# Learned estimates of DFT results for possibly hypothetical materials (not calculations)

formula; symmetry; case; theory; remark; result
orthorhombic Ra₂SiO₄; No. 62; -; ML-r²SCAN+U and HSE06; -; ε_∞ 3.28
Ta₂AlC–CdS(0001̄) interface; -; -; ML-r²SCAN with HSE06 band edges; this method failed a lab check; n-type Schottky barrier height 0.26 eV
Zn2BeO3; Imm2; F on O's site, in the growth that favours it most; ML-r²SCAN with HSE06 band edges; further charges may be stable; ΔH_f (E_F = E_VBM + E_g/2) -0.39 eV
MgCd2S3; Cc; at 300 K; ML-r²SCAN+rVV10; -; lattice thermal conductivity without isotope scattering 5.9 W m-1 K-1
amorphous SiO₂–Al₂O₃–Ta₂O₅ (85.1 mol% SiO₂, 8.6 mol% Al₂O₃, 6.3 mol% Ta₂O₅); -; -; ML-r2SCAN; a learned potential made the glass; energy of formation (E_form) -2.93 eV per atom
Fe3HfP2; Pmc21; (012) surface; ML-r2SCAN; -; DFT-r2SCAN COOH adsorption energy -2.38 eV
AlGaGe2Bi2O10; C2/c; -; ML-r2SCAN; -; hole effective mass m_h* 2.11 m0
triclinic C₉H₁₀N₄O₂; No. 2; -; ML-HSE06; -; predicted energy band gap 3.64 eV
monolayer ZrNCl on Ag(111); -; -; ML-r²SCAN+rVV10 with HSE06 band edges; this method failed a lab check; n-type Schottky barrier height 0.12 eV
orthorhombic Sc₂GeSe; No. 59; -; ML-r2SCAN; -; ΔH_f -1.44 eV per atom
LaTe on ZnSe(001); -; -; ML-r²SCAN with HSE06 band edges; this method failed a lab check; n-type Schottky barrier height 0.66 eV
tetragonal MgAl; No. 123; -; ML-PBEsol; -; intrinsic resistivity at 300 K 4.12 μΩ cm
1T-TaS₂/1L SnSe contact; -; -; ML-r²SCAN+rVV10; -; work per unit area to rigidly separate the interface 0.39 J m-2
Mo2MnSnN; P4/mmm; -; ML-r2SCAN; -; plasma frequency 4.03 eV
cubic Pt(100) on top of orthorhombic ScAlN₂(010) [wurtzite (10-10)]; -; -; ML-r²SCAN+rVV10 with HSE06 band edges; this method failed a lab check; n-type Schottky barrier height 2.67 eV
monoclinic Y₂TeO₅; No. 15; -; ML-DD-RSH-CAM with spin-orbit coupling; -; predicted energy band gap 4.90 eV